crystalline V3ZrN4 in contact with amorphous ZrO2 by ML-DFT-r2SCAN (remark: a learned potential made the glass) -> ideal work of separation with unrelaxed surfaces 2.1 J m-2
Pt3Zn in contact with amorphous HfO2 by ML-DFT-r2SCAN (remark: a learned potential made the glass) -> ideal work of separation with unrelaxed surfaces 1.6 J m-2
largely disordered TcW in contact with amorphous HfSiO4 by ML-DFT-r2SCAN (remark: a learned potential made the glass) -> ideal work of separation with unrelaxed surfaces 1.9 J m-2
CaLa in contact with amorphous SiO2 by ML-DFT-r2SCAN (remark: a learned potential made the glass) -> ideal work of separation with unrelaxed surfaces 3.1 J m-2
GaTa in contact with amorphous HfO2, with 4.5 interfacial O atoms per nm² by ML-DFT-r2SCAN (remark: a learned potential made the glass) -> ideal work of separation with unrelaxed surfaces 2.9 J m-2
Ru3Ta in contact with amorphous SiO2 by ML-DFT-r2SCAN (remark: a learned potential made the glass) -> ideal work of separation with unrelaxed surfaces 1.2 J m-2
crystalline MoTaN2 in contact with amorphous Al2O3 by ML-DFT-r2SCAN (remark: a learned potential made the glass) -> ideal work of separation with unrelaxed surfaces 1.2 J m-2
largely disordered Zn3Zr on amorphous HfSiO4 with 4.5 O/nm² between them by ML-DFT-r2SCAN (remark: a learned potential made the glass) -> ideal work of separation with unrelaxed surfaces 2.5 J m-2
Cr3Mg in contact with amorphous SiO2 by ML-DFT-r2SCAN (remark: a learned potential made the glass) -> ideal work of separation with unrelaxed surfaces 1.4 J m-2
FeIr in contact with amorphous SiO2 by ML-DFT-r2SCAN (remark: a learned potential made the glass) -> ideal work of separation with unrelaxed surfaces 0.9 J m-2
largely disordered AgAl on amorphous HfO2 with 2 O/nm² between them by ML-DFT-r2SCAN (remark: a learned potential made the glass) -> ideal work of separation with unrelaxed surfaces 3.0 J m-2
Mg3La in contact with amorphous Al2O3 by ML-DFT-r2SCAN (remark: a learned potential made the glass) -> ideal work of separation with unrelaxed surfaces 2.0 J m-2